Cs4 F8 Hf1 in Pnma, orthorhombic, (111) facet by ML-DFT (r2SCAN) -> VBM depth below vacuum 6.17 eV
Ba3 Ge1 Ir1 Li1 O9 in P6$_{3}$mc, hexagonal, (10$\bar{1}$0) facet by ML-DFT (r2SCAN) -> VBM depth below vacuum 3.84 eV
As3 Ba3 S1 Ta1 in P1, triclinic, (011) facet by ML-DFT (r2SCAN) -> VBM depth below vacuum 3.63 eV
B12 Fe2 Ge5 Li1 Na1 in Cc, monoclinic, (110) facet by ML-DFT (r2SCAN) -> VBM depth below vacuum 4.25 eV